A fitted model's guesses for known or invented materials (not simulated directly)

Formula & Method & Rigid work of separation [J/m²] \\
\hline
monolayer SnO on As(01-12) & ML-r²SCAN+rVV10 & 0.28 \\
monolayer BiOCl on Mo(110) & ML-r²SCAN+rVV10 & 0.89 \\
monolayer GeS on Pd(111) & ML-r²SCAN+rVV10 & 2.32 \\
Cd(10$\bar{1}$0)/monolayer MoSSe (Se side down) & ML-r²SCAN+rVV10 & 0.43 \\
Sn(101)/monolayer GeSe & ML-r²SCAN+rVV10 & 0.51 \\
TiN(100)/monolayer GaS & ML-r²SCAN+rVV10 & 0.70 \\
Fe(100)/monolayer WSi$_2$N$_4$ & ML-r²SCAN+rVV10 & 0.44 \\
WSi$_2$(110)/monolayer SnSe$_2$ & ML-r²SCAN+rVV10 & 2.58 \\
IrO$_2$(110)/monolayer PdS$_2$ & ML-r²SCAN+rVV10 & 0.80 \\
RuAl(110)/monolayer MoS$_2$ & ML-r²SCAN+rVV10 & 1.64 \\
RuO$_2$(110)/monolayer WSi$_2$N$_4$ & ML-r²SCAN+rVV10 & 0.41 \\
monolayer SnS on PtTe2 & ML-r²SCAN+rVV10 & 0.36 \\
monolayer α-In2Se3 (tetrahedral In down) on 1T-TaS2 & ML-r²SCAN+rVV10 & 0.25 \\
Au(111)/monolayer MoTe$_2$ & ML-r²SCAN+rVV10 & 0.77 \\
RhTe$_2$/monolayer WSSe (Se side down) & ML-r²SCAN+rVV10 & 0.31 \\
monolayer MoSSe (Se side down) on HfSiS & ML-r²SCAN+rVV10 & 0.30 \\
TiS$_2$/monolayer BiOCl & ML-r²SCAN+rVV10 & 0.22 \\
NiAl(110)/monolayer α-In$_2$Se$_3$ (octahedral In down) & ML-r²SCAN+rVV10 & 2.31 \\
CoSi$_2$(111)/monolayer ZrNCl & ML-r²SCAN+rVV10 & 0.27 \\
monolayer TiS3 on Pt3Sn(111) & ML-r²SCAN+rVV10 & 1.13 \\
IrO$_2$(110)/monolayer h-BN & ML-r²SCAN+rVV10 & 0.70 \\
monolayer MoSSe (S side down) on ZrSiS & ML-r²SCAN+rVV10 & 0.31 \\
Ni(100)/monolayer PtTe$_2$ & ML-r²SCAN+rVV10 & 1.89 \\
monolayer PtSe2 on Zn(0001) & ML-r²SCAN+rVV10 & 0.57 \\
monolayer MoSSe (Se side down) on Ir(100) & ML-r²SCAN+rVV10 & 1.59 \\
PdBi$_2$/monolayer h-BN & ML-r²SCAN+rVV10 & 0.27 \\
NiSi$_2$(110)/monolayer arsenene & ML-r²SCAN+rVV10 & 0.63 \\
PdTe$_2$/monolayer GeSe & ML-r²SCAN+rVV10 & 0.39 \\
Pd(100)/monolayer MoTe$_2$ & ML-r²SCAN+rVV10 & 1.71 \\
TiN(110)/monolayer TiS$_3$ & ML-r²SCAN+rVV10 & 2.75 \\
Al(110)/monolayer BiOCl & ML-r²SCAN+rVV10 & 0.34 \\
Mg(10$\bar{1}$0)/monolayer MoSe$_2$ & ML-r²SCAN+rVV10 & 0.55 \\